Estimates from a network trained on simulations for materials that may not exist (not simulated directly):

junction between GaAs1−xSbx (x = 0.625) and Ge, coherently strained to (001)-oriented GaAs by ML-HSE06 with spin–orbit coupling (remark: this method failed a lab check) → electron barrier from the first layer into the second -0.15 eV
TiNbMn in P-31m by ML-r²SCAN → bulk modulus 124 GPa
CsNb4TlO11 in Cm, (11-1) face, from the bulk band edges by ML-r²SCAN → ionization potential 6.37 eV
Nd6ZnAuS2 in Cmcm by ML-r²SCAN (remark: 4f levels left out) → estimated band gap 0.00 eV